Properties predicted by machine learning for real and hypothetical materials (not simulated directly):

Calculations on the interface between LaSe and ZnO (101̄0) with ML-r2SCAN yield a γ_int of -1.64 J m⁻².

Calculations on the interface between Nb₃Ge and ZnO (101̄0) with ML-r2SCAN yield a γ_int of 0.19 J m⁻².

With ML-r2SCAN, we obtain for the interface between CoSn₂ and GaN (0001) a γ_int of 1.26 J m⁻².

Calculations on the interface between Al and O-terminated diamond (111) with ML-r2SCAN yield a γ_int of -6.97 J m⁻².

With ML-r2SCAN, we obtain for the interface between TiAl₂ and c-BN (001) a γ_int of 2.68 J m⁻².

With ML-r2SCAN, we obtain for the interface between HfN and AlAs (001) a γ_int of 1.01 J m⁻².

With ML-r2SCAN, we obtain for the interface between Fe₂CuGe₂ and Si (111) a γ_int of 0.94 J m⁻².

Calculations on the interface between Ni₃Si and GaSb (001) with ML-r2SCAN yield a γ_int of 1.13 J m⁻².

Calculations on the interface between CrB and GaAs (001) with ML-r2SCAN yield a γ_int of 2.32 J m⁻².

Calculations on the interface between Be and GaP (110) with ML-r2SCAN yield a γ_int of 1.72 J m⁻².

With ML-r2SCAN, we obtain for the interface between Lu and 3C-SiC (110) a γ_int of 0.65 J m⁻².

With ML-r2SCAN, we obtain for the interface between ZrIr₃ and F-terminated diamond (110) a γ_int of -2.70 J m⁻².

With ML-r2SCAN, we obtain for the interface between CrCo₂Ga and InP (001) a γ_int of 0.76 J m⁻².

With ML-r2SCAN, we obtain for the interface between Sc₃Si₅ and Ga₂AsP (001) a γ_int of 0.15 J m⁻².

Calculations on the interface between Ta₃B₄ and AlSb (001) with ML-r2SCAN yield a γ_int of 1.59 J m⁻².

With ML-r2SCAN, we obtain for Ni3Si on BP(001) a γ_int of 1.33 J m⁻².